Estimated by a model fitted to DFT

{"formula": "elemental silicon (Si)", "case": "pair made of a substitutional Zn impurity and a substitutional Re impurity (Zn(Si)–Re(Si))", "xc": "ML-predicted hybrid DFT (HSE06)", "remark": "shallow levels aren't counted", "ε(+1/0) − Ev [eV]": 0.97}
{"formula": "magnesium monoxide (MgO)", "case": "oxygen divacancy (Va(O)–Va(O))", "xc": "ML-predicted hybrid DFT (HSE06)", "pairing energy (Fermi energy at mid-gap, isolated defects minus complex) [eV]": -0.28}
{"formula": "aluminium arsenide (AlAs)", "case": "pair made of interstitial Na and Mg substituting for Al (Na(i)–Mg(Al))", "xc": "estimated hybrid DFT (HSE06)", "pairing energy (Fermi energy at the valence band edge, isolated defects minus complex) [eV]": 0.51}
{"formula": "HfSiO4", "sg": "I41/amd", "case": "Br on O's site next to Y on Hf's site", "xc": "ML-hybrid DFT (HSE06)", "remark": "shallow levels aren't counted", "ε(0/-2) − Ev [eV]": 6.07}